# A fitted model's guesses for real and hypothetical materials (not simulated directly)

ML-DFT-r2SCAN run on Ca3 La2 Si5 [No. 63], (010) surface plane finished: WF = 2.12 eV
ML-DFT-r2SCAN run on Ca1 Hf1 Ho2 N4 [No. 42] finished: static ε_r = 40.4
ML-DFT-HSE06 run on Ca4 Ni3 O10 [No. 12] finished: predicted band gap E_g = 2.29 eV
ML-r²SCAN+rVV10 run on V4Mo2IrRh2S16 [P-6m2] finished: formation energy from the elements = -0.90 eV atom⁻¹
ML-DFT-r2SCAN run on Ge1 Hf1 I6 [No. 146] finished: effective mass of holes = 1.62 mₑ
ML-r²SCAN+rVV10 with HSE06 band edges run on monolayer ZrSe2 on TiSe2 (remark: this method failed a lab check) finished: electron barrier height = 0.54 eV
ML-r²SCAN with HSE06's shift run on Al0.48Si0.41Ca0.11O0.741N0.606 glass (remark: a learned potential made the glass; this method failed a lab check) finished: predicted Tauc optical gap = 4.95 eV
ML-DFT-r2SCAN run on Br1 Cd1 Cr1 S2 [No. 12] finished: electron effective mass = 1.56 mₑ
ML-r²SCAN+rVV10 run on BiYIn2Se6 [P21/m] finished: electron effective mass = 0.39 mₑ
ML-r²SCANh run on Al2 Cs11 La13 Se3 Te20 [No. 146] finished: predicted band gap E_g = 1.14 eV
ML-r²SCAN+rVV10 run on Sr(111) on BaO(001) (rock salt structure) (remark: this method failed a lab check) finished: interfacial cleavage energy = 0.52 J/m²
an ML model of a learned potential run on Si0.56La0.44O1.295N0.324 glass finished: mass density ρ_m = 4.52 g/cm3
ML-DFT-PBEsol run on As1 Mg1 Pd1 [No. 216], (100) surface plane finished: WF = 4.35 eV
ML-DFT-r2SCAN run on Au8 B4 Zn5 [No. 65], v_Zn (q = 0), at the Zn-rich extreme finished: E_form = 0.57 eV
ML-r²SCAN+rVV10 run on Sc4SbTe3 [P63/mmc], (10-15) surface finished: WF = 3.38 eV
ML-r²SCAN+rVV10 run on Bi1 Li1 S1 Se1 [No. 160] finished: formation energy from the elements = -0.84 eV atom⁻¹
ML-DFT-r2SCAN run on As2 Hf1 Pd7 [No. 139] (remark: without LO-TO splitting) finished: highest-frequency Γ mode without LO–TO splitting = 230 cm⁻¹
an ML model of the study of adsorption in HSE06+D4 (starting from r²SCAN+rVV10's structures) run on P2 Sn1 Zn1 [No. 122], (102) surface plane finished: CO adsorption energy (HSE06+D4) = -0.56 eV
ML-r²SCAN+rVV10 run on Cs7O2I3 [I4/mmm] finished: electron effective mass = 0.39 mₑ
ML-DFT-r2SCAN run on Y0.42Ta0.32Si0.26O1.467N0.322 glass (remark: a learned potential made the glass) finished: predicted band gap E_g including band-tail states = 3.24 eV
ML-DFT-r2SCAN run on GdGa [Pnma], (001) surface finished: WF = 3.26 eV
ML-DFT-r2SCAN run on Pr1 S6 Y3 [No. 11], v_Pr (q = 0), at the Pr-rich extreme finished: E_form = 8.67 eV
ML-r²SCAN+rVV10 run on Bi2 Pb5 S8 [No. 164] finished: electron effective mass = 0.256 mₑ
ML-DFT-r2SCAN run on Hf5Ga3 on CdS(0001) finished: interface energy per unit area = -0.93 J/m²